Machine-learning estimates, not calculations

YGa2 (11-20)/HoTe (100) interface | ML-estimated r²SCAN+rVV10 | separation work: 1.39 J/m²
Ir (100)/TaAs2 (10-1) interface | ML-estimated r²SCAN+rVV10 | separation work: 3.55 J/m²
PdS (101)/CdF2 (110) interface | ML-estimated r²SCAN+rVV10 | separation work: 0.76 J/m²
Hf5Si3 (10-11)/Rb2Se (110) interface | ML-estimated r²SCAN+rVV10 (remark: this method failed a lab check: work of separation) | separation work: 1.01 J/m²
Dy2O2Te (103)/CaMg2As2 (0001) interface | ML-estimated r²SCAN+rVV10 | separation work: 0.88 J/m²
TaO2 (100)/Li (100) interface | ML-estimated r²SCAN+rVV10 | separation work: 1.21 J/m²
Rb2PtCl6 (111)/CdBr2 (0001) [4H polytype] interface | ML-estimated r²SCAN+rVV10 | separation work: 0.22 J/m²
PtSn (10-10)/Sn (110) interface | ML-estimated r²SCAN+rVV10 | separation work: 1.48 J/m²
δ-NbN (100)/CaTi2O4 (001) interface | ML-estimated r²SCAN+rVV10 | separation work: 1.82 J/m²
TiB2 (10-11)/LuS (100) interface | ML-estimated r²SCAN+rVV10 | separation work: 1.84 J/m²
BaSnO3 (100)/CuNbO3 (110) interface | ML-estimated r²SCAN+rVV10 | separation work: 1.43 J/m²
Ce (111) on a ZnTiO3 (10−14) substrate | ML-estimated r²SCAN+rVV10 (remark: this method failed a lab check: a work of adhesion's change between two substrates) | ideal work of separation (W_sep): 2.46 J/m²
Tb (0001)/V3Sb (111) interface | ML-estimated r²SCAN+rVV10 | separation work: 3.37 J/m²
Nb (110)/ScS (100) interface | ML-estimated r²SCAN+rVV10 | separation work: 2.16 J/m²
PtSn (10-11)/CoAl (110) interface | ML-estimated r²SCAN+rVV10 | separation work: 2.9 J/m²
Fm-3m Rh(111) on Pmmm KAuO2(010) | ML-estimated r²SCAN+rVV10 (remark: this method failed a lab check: work of separation) | separation work: 0.39 J/m²
TbMg (100)/TaNi3 (001) interface | ML-estimated r²SCAN+rVV10 | separation work: 3.48 J/m²
AlTi4N3 (0001)/Ga2AsP (112) [zincblende (110)] interface | ML-estimated r²SCAN+rVV10 (remark: this method failed a lab check: work of separation) | separation work: 3.15 J/m²
HfW2 (111)/Ti (0001) interface | ML-estimated r²SCAN+rVV10 | separation work: 5.77 J/m²
Hf3Al3C5 (0001)/CaZrO3 (010) interface | ML-estimated r²SCAN+rVV10 (remark: this method failed a lab check: work of separation) | separation work: 1.96 J/m²
Al (111) on a TaN-terminated tungsten carbide-type TaN (10−11) substrate | ML-estimated r²SCAN+rVV10 (remark: this method has passed no lab check, and failed one on pairs that react) | ideal work of separation (W_sep): 2.92 J/m²
TbZn (100)/SnO2 (100) interface | ML-estimated r²SCAN+rVV10 (remark: this method failed a lab check: work of separation) | separation work: 4.74 J/m²
Ni (110)/Co2Al9 (001) interface | ML-estimated r²SCAN+rVV10 | separation work: 4.59 J/m²
Fm-3m Pt(110) on P63mc InN(11-20) | ML-estimated r²SCAN+rVV10 (remark: this method failed a lab check: work of separation) | separation work: 2.79 J/m²
Pm-3m NbIr3(100) on Fm-3m LiBr(110) | ML-estimated r²SCAN+rVV10 (remark: this method failed a lab check: work of separation) | separation work: 0.88 J/m²
Fm-3m GeTe(100) on F-43m CdSe(110) | ML-estimated r²SCAN+rVV10 | separation work: 0.48 J/m²
P63/mmc TiSe(10-10) on Fm-3m PbSe(100) | ML-estimated r²SCAN+rVV10 (remark: this method failed a lab check: work of separation) | separation work: 0.44 J/m²
P6/mmm ThIr5(0001) on R-3c InF3(0001) | ML-estimated r²SCAN+rVV10 (remark: this method failed a lab check: work of separation) | separation work: 1.78 J/m²
CoB (110)/CaZrO3 (010) interface | ML-estimated r²SCAN+rVV10 (remark: this method failed a lab check: work of separation) | separation work: 2.18 J/m²
NdTe (100)/YP (100) interface | ML-estimated r²SCAN+rVV10 | separation work: 0.8 J/m²
ZrNi3 (10-10)/AgGaS2 (110) interface | ML-estimated r²SCAN+rVV10 (remark: this method failed a lab check: work of separation) | separation work: 2.43 J/m²
P4mm BaTiO3(100) on F-43m AlP(100) | ML-estimated r²SCAN+rVV10 | separation work: 1.88 J/m²